Within ML-r2SCAN, a neutral O monovacancy in tetragonal MgO6SnTe (P42nm) (O-rich growth conditions) is found to have a formation energy of 3.1 eV.

Within ML-r2SCAN, a neutral Nd monovacancy in orthorhombic AuIr2Nd2 (Immm) (Nd-rich growth conditions) is found to have a formation energy of 3.6 eV.

Within ML-r2SCAN+U, a neutral O monovacancy in orthorhombic AlCo4InNiO10 (Fdd2) (O-rich growth conditions) is found to have a formation energy of 3.7 eV.

A neutral O vacancy in B2WO6 (P42/mnm) (O-rich) was studied in ML-r2SCAN, where its formation energy equals 4.3 eV.

A neutral O monovacancy in orthorhombic Ca6NdHf3H3C3O18 (Cmcm) (O-rich growth conditions) was studied in ML-r2SCAN, where its formation energy equals 4.7 eV.

Within ML-r2SCAN+rVV10, a neutral S monovacancy in monoclinic Cu2K4STe2 (P21) (S-rich growth conditions) is found to have a formation energy of 4.0 eV.

Within ML-r2SCAN+D4, a neutral Se vacancy in Pt2InGeSe8 (C2/m) (Se-rich) is found to have a formation energy of 0.6 eV.

A neutral Nb vacancy in Nb4Au (Fmmm) (Nb-rich) was studied in ML-r2SCAN, where its formation energy equals 2.2 eV.

Within ML-r2SCAN, a neutral Co vacancy in Y3Co7Ni2 (R-3m) (Co-rich) is found to have a formation energy of 1.2 eV.

A neutral O monovacancy in monoclinic Ce2O6Zr (C2/c) (O-rich growth conditions) was studied in ML-r2SCAN, where its formation energy equals 3.7 eV.

A neutral Se monovacancy in orthorhombic Cs2Hg3Se4 (Ibam) (Se-rich growth conditions) was studied in ML-r2SCAN+rVV10, where its formation energy equals 1.4 eV.

Within ML-r2SCAN+U, a neutral O monovacancy in monoclinic HfO5SrV (C2/c) (O-rich growth conditions) is found to have a formation energy of 5.3 eV.

Within ML-r2SCAN+rVV10, a neutral Zn monovacancy in tetragonal Ge2ThZn (I4/mmm) (Zn-rich growth conditions) is found to have a formation energy of 0.9 eV.

A neutral Li monovacancy in tetragonal Cd2GaLiTe4 (I-42m) (Li-rich growth conditions) was studied in ML-r2SCAN, where its formation energy equals 2.5 eV.

A neutral Te monovacancy in rhombohedral BK3Te3 (R-3) (Te-rich growth conditions) was studied in ML-r2SCAN+rVV10, where its formation energy equals 2.9 eV.

A neutral Pt monovacancy in rhombohedral AlGePtRuTa2 (R3m) (Pt-rich growth conditions) was studied in ML-r2SCAN, where its formation energy equals 4.1 eV.